K6FeCo7Ag5Ir (space group P-4) by ML-r²SCAN -> imaginary dielectric function ε2(633 nm) 12.2
CuFe2Mg2PtSi2 (space group F-43m) by ML-r²SCAN -> volume-normalised absorption cross-section of a small spherical particle in water over 700–1350 nm 5.44 μm²/μm³
Al6Br12Ca4Te (space group I-43m), for T = 300 K by ML-r²SCAN -> lattice contribution to the thermal conductivity with 100 nm grains 0.51 W/m·K
double perovskite La2LiO6Ru, for T = 300 K by ML-r²SCAN -> four-phonon percentage of the total scattering rate of heat-carrying phonons 6.9
tetragonal GeO2(100) with an Ag(110) overlayer by ML-r2SCAN+rVV10 -> interfacial dipole shift -1.50 eV
Be8FeCuP12Pd11 (space group C2) by ML-r²SCAN -> interband ε2 at 0.5 eV 45.2
O6Ra3W(01-12) (space group R-3) by ML-r²SCAN -> directionally averaged tensile surface stress 0.51 N/m
AgCdLiSe4Sn (space group I-4) by ML-r²SCAN -> net magnetization 0.000 μ_B/atom